Rough figures, taken from calculations and perturbed at random.

Approximate dielectric-dependent hybrid with spin–orbit coupling predicts the hole barrier from the first layer into the second for the β-Ga₂O₃/β-Ga₁.₂₅Al₀.₇₅O₃ heterojunction on a (010) β-Al₀.₇₅Ga₁.₂₅O₃ substrate (remark: this method failed a lab check: barrier for holes) to be about 0.0 eV.
We consider the Ge₀.₂₈₁₂₅Si₀.₇₁₈₇₅/silicon heterojunction on a (110) Si₀.₂₅Ge₀.₇₅ substrate, for which the approximate HSE06 with spin–orbit coupling hole barrier from the first layer into the second is about 0.1 eV.
Question: For the aluminum arsenide/GaSb₀.₂₅As₀.₇₅ heterojunction on a (001) GaAs substrate, what is the hole barrier from the first layer into the second in approximate HSE06 with spin–orbit coupling? Answer: about -0.9 eV.
At the approximate HSE06 with spin–orbit coupling level, the hole barrier from the first layer into the second for the Al₀.₉₃₇₅In₀.₀₆₂₅N/Ga₀.₅₆₂₅Al₀.₄₃₇₅N heterojunction on a (0001) AlN substrate (remark: this method failed a lab check: barrier for holes) is about -0.21 eV.
This section concerns the Ga₀.₁₈₇₅In₀.₈₁₂₅As/Al₀.₀₆₂₅In₀.₉₃₇₅As heterojunction on a (001) InP substrate, whose hole barrier from the first layer into the second in approximate HSE06 with spin–orbit coupling is about -0.28 eV.
We report the approximate HSE06 with spin–orbit coupling hole barrier from the first layer into the second for Si0.125Ge0.875/Si0.5Ge0.5 on Si0.5Ge0.5(001) as 0.42 eV.
Q: What is the approximate HSE06 with spin–orbit coupling hole barrier from the first layer into the second for In0.3125Al0.6875As0.6875Sb0.3125/MgS0.25Se0.75 on InP(110)? A: about 2.2 eV.
In approximate HSE06 with spin–orbit coupling, the hole barrier from the first layer into the second associated with In0.9375Ga0.0625Sb/In0.875Al0.125Sb on InSb(001) (remark: a layer has next to no gap) is 0.0 eV.
For a system consisting of the Al₀.₅₆₂₅Ga₀.₄₃₇₅P₀.₈₁₂₅Sb₀.₁₈₇₅/AlAs₀.₃₁₂₅P₀.₃₇₅Sb₀.₃₁₂₅ heterojunction on a (001) GaAs substrate, the approximate HSE06 with spin–orbit coupling hole barrier from the first layer into the second is about -0.30 eV.
Estimated hole barrier from the first layer into the second for the Al₀.₁₈₇₅In₀.₈₁₂₅As/In₀.₃₁₂₅Ga₀.₆₈₇₅As₀.₈₇₅Sb₀.₁₂₅ heterojunction on a (001) InP substrate (approximate HSE06 with spin–orbit coupling): about -0.41 eV.
When the lanthanum gallate/PbGe₀.₅Zr₀.₅O₃ heterojunction on a (001) PbZr₀.₅Ge₀.₅O₃ substrate is treated with approximate dielectric-dependent hybrid with spin–orbit coupling, the hole barrier from the first layer into the second is about -0.85 eV.
Property: hole barrier from the first layer into the second; system: the β-Ga₂O₃/β-Al₀.₇₅In₀.₅Ga₀.₇₅O₃ heterojunction on a (2̄01) β-Ga₂O₃ substrate (remark: this method failed a lab check: barrier for holes); approximate dielectric-dependent hybrid with spin–orbit coupling value: -0.31 eV.
Checked the approximate HSE06 with spin–orbit coupling hole barrier from the first layer into the second for the In₀.₈₇₅Al₀.₁₂₅As₀.₅₆₂₅P₀.₄₃₇₅/indium phosphide heterojunction on a (001) InP substrate and got about 0.41 eV.
The hole barrier from the first layer into the second obtained with approximate HSE06 with spin–orbit coupling for the Al₀.₈₇₅Ga₀.₁₂₅As₀.₆₈₇₅P₀.₃₁₂₅/Ga₀.₅₆₂₅In₀.₄₃₇₅P heterojunction on a (110) GaAs substrate is about -0.1 eV.
The hole barrier from the first layer into the second for the Al₀.₉₃₇₅In₀.₀₆₂₅As/gallium arsenide heterojunction on a (110) GaAs substrate, according to approximate HSE06 with spin–orbit coupling, is about -0.34 eV.
Question: For the Al₀.₆₂₅Ga₀.₃₇₅As₀.₉₃₇₅P₀.₀₆₂₅/aluminum arsenide heterojunction on a (001) AlAs substrate, what is the hole barrier from the first layer into the second in approximate HSE06 with spin–orbit coupling? Answer: 0.2 eV.
For the Al₀.₈₇₅In₀.₁₂₅N/Al₀.₆₈₇₅In₀.₃₁₂₅N heterojunction on a (0001) Mg₀.₀₆₂₅Zn₀.₉₃₇₅O substrate (remark: this method failed a lab check: barrier for holes), the hole barrier from the first layer into the second expected from approximate HSE06 with spin–orbit coupling is about -0.5 eV.
For the Ga₀.₆₈₇₅In₀.₃₁₂₅P/gallium arsenide heterojunction on a (110) In₀.₃₁₂₅Ga₀.₆₈₇₅P substrate, we find the approximate HSE06 with spin–orbit coupling hole barrier from the first layer into the second to be about -0.59 eV.
